Sr₃Ca₃Al₈As₈ [#217]
functional: ML-r2SCAN
states at the Fermi level: 0.164 per eV per atom

La₂CuGe₃ [#69]
functional: ML-r2SCAN
states at the Fermi level: 0.342 per eV per atom

ErMg₂Pd [#63]
functional: ML-r2SCAN
states at the Fermi level: 0.548 per eV per atom

SrIrPdAl5 [Imm2]
functional: ML-r2SCAN
states at the Fermi level: 0.385 per eV per atom

TiFeIr₈W [#174]
functional: ML-r2SCAN
states at the Fermi level: 0.578 per eV per atom

ZrLuMg₄Ir₂ [#38]
functional: ML-r2SCAN
states at the Fermi level: 0.556 per eV per atom

Ti₉Mn₃AlF₄ [#71]
functional: ML-r2SCAN
states at the Fermi level: 0.509 per eV per atom

CuNi₁₅ [#123]
functional: ML-r2SCAN
states at the Fermi level: 1.14 per eV per atom

ZrPdAs [#189]
functional: ML-r2SCAN
states at the Fermi level: 0.570 per eV per atom

Ti₄Ga₄Fe₁₁Cu₂ [#123]
functional: ML-r2SCAN
states at the Fermi level: 0.674 per eV per atom

LaAgGa [#44]
functional: ML-r2SCAN
states at the Fermi level: 0.409 per eV per atom

ZrNbIrPt [#47]
functional: ML-r2SCAN
states at the Fermi level: 0.709 per eV per atom

Na₂MgTcO₆ [#225]
functional: ML-r2SCAN
states at the Fermi level: 0.361 per eV per atom

Mg4ZnAl [I4mm]
functional: ML-r2SCAN
states at the Fermi level: 0.355 per eV per atom

NbRuGa [#189]
functional: ML-r2SCAN
states at the Fermi level: 0.403 per eV per atom

Ba₂Au₂Sn [#38]
functional: ML-r2SCAN
states at the Fermi level: 0.363 per eV per atom

LaOs₂Ga₅ [#71]
functional: ML-r2SCAN
states at the Fermi level: 0.461 per eV per atom

YNbIrNi [Pmmm]
functional: ML-r2SCAN
states at the Fermi level: 0.77 per eV per atom

CuMnTeS [#160]
functional: ML-r2SCAN
states at the Fermi level: 0.488 per eV per atom

Ca₄Y₅In₅Cu₁₀ [#47]
functional: ML-r2SCAN
states at the Fermi level: 0.530 per eV per atom

Hf₂Pd₂Au [#19]
functional: ML-r2SCAN
states at the Fermi level: 0.549 per eV per atom

Sr₂AuInSb [#11]
functional: ML-r2SCAN
states at the Fermi level: 0.322 per eV per atom

Zr₂InN [#63]
functional: ML-r2SCAN
states at the Fermi level: 0.467 per eV per atom

Bi₄Cu₃O₁₂ [#204]
functional: ML-r2SCAN
states at the Fermi level: 0.171 per eV per atom

CsCuSn₂Ge₂S₈ [#227]
functional: ML-r2SCAN
states at the Fermi level: 0.199 per eV per atom

Ti₆PdAl₂ [#189]
functional: ML-r2SCAN
states at the Fermi level: 0.74 per eV per atom

La₃Co₂Ag [#14]
functional: ML-r2SCAN
states at the Fermi level: 0.642 per eV per atom

BaPd₅Ge₃ [#63]
functional: ML-r2SCAN
states at the Fermi level: 0.378 per eV per atom

Ag₂B [#194]
functional: ML-r2SCAN
states at the Fermi level: 0.259 per eV per atom

PdGaTe₄ [#36]
functional: ML-r2SCAN+rVV10
states at the Fermi level: 0.378 per eV per atom

Nb₂RuSi₂ [#127]
functional: ML-r2SCAN
states at the Fermi level: 0.305 per eV per atom

Mg₈Ga₃Ru₄N [#160]
functional: ML-r2SCAN
states at the Fermi level: 0.412 per eV per atom